{"compound": "Bi4La10Te5", "space_group": "No. 14", "method": "ML-r2SCAN+rVV10", "Q_LSP (−ε′/ε″) at 633 nm": 0.00}
{"compound": "In4MnNi5", "space_group": "P4/mmm", "method": "ML-r²SCAN", "spin polarization P at the Fermi energy [%]": -19}
{"compound": "Ir6Ga4InZn2Mg3", "space_group": "No. 160", "method": "ML-r²SCAN", "ε″ (interband, 1.25 eV)": 31.0}
{"compound": "CsCl-type TbZn(110)/Heusler Co2FeGa(111) stack, coincidence cell 3", "method": "ML-r2SCAN+rVV10", "work function of TbZn minus that of Co2FeGa [eV]": -0.51}
{"compound": "Co5FeP", "space_group": "No. 123", "method": "ML-r²SCAN", "optical reflectivity R at 633 nm [%]": 61.8}
{"compound": "Sr2FePtO6", "space_group": "R3", "method": "ML-r2SCAN+U", "F_vib including zero-point energy at 1000 K [meV per atom]": -267}
{"compound": "SnRh2CaSi", "space_group": "No. 129", "method": "ML-r²SCAN", "vl [km/s]": 5.07}
{"compound": "Ca6Rh2Sn", "space_group": "Immm", "method": "ML-r²SCAN", "wavelength of the dip in R(λ) [nm]": 498}
{"compound": "Y7Na2", "space_group": "No. 13", "method": "ML-r2SCAN+rVV10", "solar absorptance αs (opaque) [%]": 44.3}
{"compound": "V2TbK2CsO8", "space_group": "No. 164", "method": "ML-r²SCAN", "remark": "4f levels left out", "dE_g/dP [meV/GPa]": 10}
{"compound": "Ag3Ba7", "space_group": "No. 186", "method": "ML-r²SCAN", "E_coh [eV atom⁻¹]": 2.41}
{"compound": "SnIn3Pu3S7", "space_group": "No. 58", "method": "ML-r2SCAN+rVV10", "ρ [g cm⁻³]": 6.57}
{"compound": "Zn7Fe8Co8Ni8Sn", "space_group": "P21", "method": "ML-r²SCAN", "DOS at the Fermi level (SOC included) [per eV per atom]": 0.463}
{"compound": "Hf3Mn3Zn4Ag2Rh2", "space_group": "Cmce", "method": "ML-r²SCAN", "width of the hyperbolic region [eV]": 0.000}
{"compound": "Cr2Na4O", "space_group": "No. 139", "method": "ML-r²SCAN", "E_coh [eV atom⁻¹]": 2.50}
{"compound": "La5ZnSi2Ni2Ge4", "space_group": "P4/mmm", "method": "ML-GGA-PBEsol", "D(EF) [per eV per atom]": 0.576}
{"compound": "La3GaO6", "space_group": "Cmc21", "method": "ML-r²SCAN", "total IR intensity [km/mol]": 7918}
{"compound": "Ni4Au2Zn", "space_group": "I4/mmm", "method": "ML-r²SCAN", "g(EF) [per eV per atom]": 0.76}
{"compound": "Cs3SbBr4", "space_group": "No. 139", "method": "ML-r2SCAN with spin–orbit coupling", "bandgap (r2SCAN, SOC included) [eV]": 1.14}
{"compound": "SrRb2O2 (110) surface", "space_group": "No. 139", "method": "ML-r²SCAN", "energy of occupied surface states above the valence band maximum [eV]": 0.165}
{"compound": "Ca3Mg2Co2SbP", "space_group": "P-3m1", "method": "ML-r²SCAN", "θ_Debye [K]": 351}
{"compound": "Pt9Ni3Ti3Sc", "space_group": "No. 123", "method": "ML-r²SCAN", "universal anisotropy index A^U": 0.280}
{"compound": "Ga5Na5Si3Ge2", "space_group": "No. 216", "method": "ML-r²SCAN", "Δn": 0.039}
{"compound": "ScY4La3C4S4", "space_group": "No. 5", "method": "ML-r²SCAN", "width of the hyperbolic region [eV]": 0.000}
{"compound": "InAu2Ba", "space_group": "No. 62", "method": "ML-r²SCAN", "ε″ (interband, 3 eV)": 8.7}
{"compound": "YK2RbCl6", "space_group": "No. 148", "method": "ML-r2SCAN shifted to the HSE06 gap with spin–orbit coupling", "real part of the refractive index for E ∥ c at 589 nm": 1.58}
{"compound": "Pt4Ti3O2", "space_group": "No. 12", "method": "ML-r²SCAN", "width of the hyperbolic region [eV]": 0.001}
{"compound": "Sn5Al4Mn2O18", "space_group": "No. 66", "method": "ML-r2SCAN+U", "F_vib including zero-point energy at 100 K [meV per atom]": 74.4}
{"compound": "Mn3Ca2F10", "space_group": "No. 166", "method": "ML-r2SCAN+U", "F_vib including zero-point energy at 600 K [meV per atom]": -98}
{"compound": "Ag3RhHfO5", "space_group": "Cmc21", "method": "ML-HSE", "electronic dipole polarizability [Å³ per formula unit]": 20.7}
{"compound": "Zn4Mg3Sr2", "space_group": "No. 64", "method": "ML-r²SCAN", "ρ × λ (worst axis) [×10⁻¹⁶ Ω m²]": 23.8}
{"compound": "GeV4O8", "space_group": "No. 216", "method": "ML-r²SCAN", "44 component of the elastic stiffness tensor in Voigt notation [GPa]": 85.5}